Compound, Symmetry, Functional, Static relative permittivity
KTe₂O₆, No. 2, ML-r²SCAN, 17.4
SrH₂Cl₄, No. 70, ML-r2SCAN and r2SCAN+rVV10, 6.6
LaSeH, No. 194, ML-r²SCAN, 17.1
Ca₃Cr₂CoTe₃O₁₅, No. 15, ML-r2SCAN+U and HSE06, 10.1
Ta4AlGeP3O21, Cc, ML-r2SCAN and HSE06, 12.5
Ba₉Zr₂SeN₈, No. 63, ML-r²SCAN, 28.6
ZrTi2O6, P1, ML-r2SCAN+U and HSE06, 34.2
NaRb₂LuTe₃, No. 12, ML-HSEsol, 8.7
NaUO₂(PO₄)·4H₂O, No. 85, ML-r2SCAN and r2SCAN+rVV10, 6.18
KTaWO6, P312, ML-HSE06, 16.5
IrSbS4, Cmc21, ML-r2SCAN and r2SCAN+rVV10, 15.9
Hf₂Cu₃ClO₁₀, No. 85, ML-r2SCAN+U and HSE06, 17.3